Estimated by a model fitted to DFT

Task: estimate the ML-estimated r2SCAN+rVV10 result for SrZn₂P₂(0001) with a palladium thiophosphate (0001) overlayer.
Answer: work of separation 0.16 J m-2

Q: What does ML-estimated r2SCAN+rVV10 give for AuSn(101̄0) with a niobium diantimonide (001) overlayer?
A: The work of separation is 1.85 J m-2.

Q: What does ML-estimated r2SCAN+rVV10 give for AuSn(0001) with a sodium(111) overlayer?
A: The work of separation is 1.81 J m-2.

Q: What does ML-estimated r2SCAN+rVV10 give for Pb(001) on CdF2(110) (fluorite structure) (remark: this method failed a lab check: a work of adhesion's change between two substrates)?
A: The work of separation is 0.65 J m-2.